Surrogate-model predictions

P4/nmm SrTiN2(001) on I-42d CaGeN2(001) was studied in estimated r²SCAN+rVV10, where its work of separation equals 1.8 J/m².